Surrogate-model predictions

crystal & theory & remark & result \\
\hline
film of TaN (11-20) (P-62m) on CsCl-type TbZn (111) & estimated r2SCAN+rVV10 & - & work of interfacial separation 2.99 J m⁻² \\
film of cubic LuPd (110) on λ-NdBO3 (101) & estimated r2SCAN+rVV10 & this method failed a lab check: work of separation & work of interfacial separation 1.45 J m⁻² \\
Al (001) deposited on WSi2 (101) (molybdenum disilicide structure) & estimated r2SCAN+rVV10 & this method has passed no lab check, and failed one on pairs that react & work of separation (WoS) 2.66 J m⁻² \\
film of tetragonal V3B2 (201) on tetragonal PbTiO3 (100) & estimated r2SCAN+rVV10 & this method failed a lab check: work of separation & work of interfacial separation 2.41 J m⁻² \\
film of L10 MnPt (001) on tetragonal Co2B (101) & estimated r2SCAN+rVV10 & - & work of interfacial separation 4.01 J m⁻² \\
film of cubic Xe (111) on chalcopyrite AgAlTe2 (110) & estimated r2SCAN+rVV10 & - & work of interfacial separation 0.17 J m⁻² \\
Pbam Ca2SnO4(010) on P-3m1 Sm2O2S(0001) & estimated r2SCAN+rVV10 & - & work of interfacial separation 1.8 J m⁻² \\
film of fcc Cu (110) on rhombohedral Pt2Te3 (0001) & estimated r2SCAN+rVV10 & - & work of interfacial separation 1.4 J m⁻² \\
film of α2-Ti3Al (10-10) on hexagonal Re (10-10) & estimated r2SCAN+rVV10 & - & work of interfacial separation 6.14 J m⁻² \\
P42/mnm CoGa3(001) on Pm-3m CsAu(100) & estimated r2SCAN+rVV10 & this method failed a lab check: work of separation & work of interfacial separation 1.44 J m⁻² \\
film of fcc Au (100) on trigonal TiTe2 (0001) & estimated r2SCAN+rVV10 & - & work of interfacial separation 0.97 J m⁻² \\
film of tetragonal FePt (101) on cubic V3Si (110) & estimated r2SCAN+rVV10 & - & work of interfacial separation 4.37 J m⁻² \\
film of hexagonal La (0001) on cubic LaZn (110) & estimated r2SCAN+rVV10 & - & work of interfacial separation 1.78 J m⁻² \\
Rh (111) deposited on Ti2N (111) (anti-rutile structure) & estimated r2SCAN+rVV10 & this method has passed no lab check, and failed one on pairs that react & work of separation (WoS) 4.47 J m⁻² \\
film of trigonal TiTe2 (0001) on cubic Pd3Sn (111) & estimated r2SCAN+rVV10 & - & work of interfacial separation 1.09 J m⁻² \\
film of monoclinic YTaO4 (001) on tetragonal CaMoO4 (001) & estimated r2SCAN+rVV10 & - & work of interfacial separation 1.66 J m⁻² \\
film of β-Mo2N (101) on zinc-blende ZnTe (110) & estimated r2SCAN+rVV10 & this method failed a lab check: work of separation & work of interfacial separation 2.07 J m⁻² \\
film of rhombohedral NaRhO2 (10-14) on rock-salt LiF (100) & estimated r2SCAN+rVV10 & - & work of interfacial separation 0.58 J m⁻² \\
film of cubic Sc3InN (111) on rhombohedral RbLaO2 (0001) & estimated r2SCAN+rVV10 & this method failed a lab check: work of separation & work of interfacial separation 0.41 J m⁻² \\
R-3m RbSmS2(0001) on Pm-3m Mg3NF3(100) & estimated r2SCAN+rVV10 & - & work of interfacial separation 0.25 J m⁻² \\
film of tetragonal XeF2 (101) on cubic GaAs (100) & estimated r2SCAN+rVV10 & - & work of interfacial separation 1.11 J m⁻² \\
film of cubic LaCd (100) on cubic TiRu (110) & estimated r2SCAN+rVV10 & - & work of interfacial separation 2.82 J m⁻² \\
Ama2 Sr2SnS4(010) on Pnma LaInO3(100) & estimated r2SCAN+rVV10 & - & work of interfacial separation 0.91 J m⁻² \\
Pm-3m RuAl(110) on P6222 TaGe2(10-10) & estimated r2SCAN+rVV10 & - & work of interfacial separation 3.46 J m⁻² \\
Pm-3m KTaO3(100) on Fm-3m SrF2(110) & estimated r2SCAN+rVV10 & - & work of interfacial separation 0.51 J m⁻² \\
film of orthorhombic CaAg (001) on cubic Laves phase ZrW2 (100) & estimated r2SCAN+rVV10 & - & work of interfacial separation 2.53 J m⁻² \\
Ni (111) deposited on IrO2 (101) (rutile structure) & estimated r2SCAN+rVV10 & this method has passed no lab check, and failed one on pairs that react & work of separation (WoS) 3.09 J m⁻² \\
film of CsCl-type PrHg (111) on orthorhombic AuSn4 (010) & estimated r2SCAN+rVV10 & - & work of interfacial separation 2.06 J m⁻² \\
film of tetragonal Mo5Si3 (101) on orthorhombic PbO (100) & estimated r2SCAN+rVV10 & this method failed a lab check: work of separation & work of interfacial separation 1.03 J m⁻² \\
film of rhombohedral Ni3S2 (10-11) on cubic Cu3Au (100) & estimated r2SCAN+rVV10 & - & work of interfacial separation 2.24 J m⁻² \\
film of cubic LaMg2 (111) on hexagonal Tb (0001) & estimated r2SCAN+rVV10 & - & work of interfacial separation 2.03 J m⁻² \\
film of hexagonal Cr2AlC (10-10) on cubic CdS (110) & estimated r2SCAN+rVV10 & this method failed a lab check: work of separation & work of interfacial separation 0.97 J m⁻² \\